Compound; Symmetry; Case; Method; Remark; (0/−1) defect level above the top of the valence band [eV]
Mg2P2Zn; P3m1, no. 156; Li_Mg; ML-DFT-HSE06; further charges may be stable; 0.00
Al2As4Ca3; C2/c, no. 15; Al_i; ML-r2SCAN with HSE06 band edges; further charges may be stable; 1.35
LiN3Si2; Cmc21, no. 36; Ga_Si; ML-DFT-HSE06; further charges may be stable; 0.91
Ag2AsBiNa4; Amm2, no. 38; H_i; ML-r2SCAN with HSE06 band edges; further charges may be stable; 0.77
GeTe4Tm2; P2, no. 3; Vac_Ge; ML-DD-RSH-CAM; "further charges may be stable; 4f levels left out"; 0.07
As2BaZn2; Pnma, no. 62; Li_Zn; ML-DFT-HSE06; further charges may be stable; 0.02
hafnium disulphide; P63mc, no. 186; Al_Hf; ML-r2SCAN+rVV10 with HSE06 band edges; further charges may be stable; 0.24
Al2Ge5O13; P-1, no. 2; N_O; ML-r2SCAN+rVV10 with HSE06 band edges; further charges may be stable; 2.43
AlNa3Se3; P21/c, no. 14; Vac_Na; ML-DFT-HSE06; further charges may be stable; 0.60
As4Bi3O16Y; P-4, no. 81; Fe_O; ML-r2SCAN+rVV10 with HSE06 band edges; further charges may be stable; 3.10
calcium monoselenide; Fm-3m, no. 225; As_Se; ML-DFT-HSE06; further charges may be stable; 1.07
AuSe3TeTl; P21/m, no. 11; Vac_Tl; ML-r2SCAN+rVV10 with HSE06 band edges; further charges may be stable; 0.02
AgAlO2; R-3m; Fe on Al's site; ML-r2SCAN with HSE06 band edges; further charges may be stable; 2.78
Al8GeO16Zr; I-43m, no. 217; Al_Ge; ML-DD-RSH-CAM; further charges may be stable; 2.75
Al8In3MgN13Si; I-42m, no. 121; Vac_N; ML-DD-RSH-CAM; further charges may be stable; 4.43
BiCuPdSe3; P212121; Ni on Cu's site; ML-r2SCAN with HSE06 band edges; further charges may be stable; 0.87